Crystal; Functional; Remark; Predicted optical band gap Eg from the Tauc plot [eV]
a-(Ti0.29Zr0.28Hf0.24Si0.19)O2; ML-r2SCAN with HSE06's shift; "a learned potential made the glass; this method failed a lab check"; 4.42
a-Zr-Al-Ti-Si-O (cation ratio Zr:Al:Ti:Si = 36:32:18:14); ML-r2SCAN with HSE06's shift; "a learned potential made the glass; this method failed a lab check"; 4.47
a-Si30.9Sr12O23.4N33.7; ML-r2SCAN with HSE06's shift; "a learned potential made the glass; this method failed a lab check"; 4.63
amorphous Ta-doped Al2O3 (4 cation % Ta); ML-r2SCAN with HSE06's shift; "a learned potential made the glass; this method failed a lab check"; 5.54
a-Sr-Nb-Al-O (cation ratio Sr:Nb:Al = 39:37:24); ML-r2SCAN with HSE06's shift; "a learned potential made the glass; this method failed a lab check"; 4.81
amorphous Al49Ir27Si24 oxide; ML-r2SCAN with HSE06's shift; "a learned potential made the glass; this method failed a lab check"; 4.44
amorphous Si55Al20Hf13Ti12 oxide; ML-r2SCAN with HSE06's shift; "a learned potential made the glass; this method failed a lab check"; 4.57
a-Bi-W-Mg-Hf-O (cation ratio Bi:W:Mg:Hf = 60:19:15:6); ML-r2SCAN with HSE06's shift; "a learned potential made the glass; this method failed a lab check"; 3.52
amorphous silver-tellurium-sulfur (18 at.% Ag, 10 at.% Te and 72 at.% S); ML-r2SCAN with HSE06's shift; "a learned potential made the glass; this method failed a lab check"; 0.99
amorphous Ta62La23Al15 oxide; ML-r2SCAN with HSE06's shift; "a learned potential made the glass; this method failed a lab check"; 4.90
amorphous arsenic-antimony-tellurium (11 at.% As, 26 at.% Sb and 63 at.% Te); ML-r2SCAN with HSE06's shift; "a learned potential made the glass; this method failed a lab check"; 0.61
a-Al19Si10.7Hf9.9O42.3N18.1; ML-r2SCAN with HSE06's shift; "a learned potential made the glass; this method failed a lab check"; 4.47
a-Hf-Ti-La-O (cation ratio Hf:Ti:La = 37:32:31); ML-r2SCAN with HSE06's shift; "a learned potential made the glass; this method failed a lab check"; 4.50
a-Al35.6Si10.1O15.7N38.6; ML-r2SCAN with HSE06's shift; "a learned potential made the glass; this method failed a lab check"; 4.33
a-Si30B8O42.2N19.8; ML-r2SCAN with HSE06's shift; "a learned potential made the glass; this method failed a lab check"; 5.44
amorphous zinc-antimony-selenium (11 at.% Zn, 12 at.% Sb and 77 at.% Se); ML-r2SCAN with HSE06's shift; "a learned potential made the glass; this method failed a lab check"; 1.28
amorphous zirconium-selenium-sulfur (13 at.% Zr, 45 at.% Se and 42 at.% S); ML-r2SCAN with HSE06's shift; "a learned potential made the glass; this method failed a lab check"; 1.61
amorphous Si7S65Se28; ML-r2SCAN with HSE06's shift; "a learned potential made the glass; this method failed a lab check"; 2.05
amorphous Hf37Al36Si27 oxynitride with 17% N; ML-r2SCAN with HSE06's shift; "a learned potential made the glass; this method failed a lab check"; 4.68
amorphous Si66Te17Al10B7 oxide; ML-r2SCAN with HSE06's shift; "a learned potential made the glass; this method failed a lab check"; 4.56
a-Zr-Ta-Al-O (cation ratio Zr:Ta:Al = 61:34:5); ML-r2SCAN with HSE06's shift; "a learned potential made the glass; this method failed a lab check"; 4.88
amorphous Ca77Mg17Al6 oxynitride with 6% N; ML-r2SCAN with HSE06's shift; "a learned potential made the glass; this method failed a lab check"; 3.67
a-In-Si-Y-O (cation ratio In:Si:Y = 70:19:11); ML-r2SCAN with HSE06's shift; "a learned potential made the glass; this method failed a lab check"; 2.88
a-Si-Al-B-O (cation ratio Si:Al:B = 39:33:28); ML-r2SCAN with HSE06's shift; "a learned potential made the glass; this method failed a lab check"; 6.89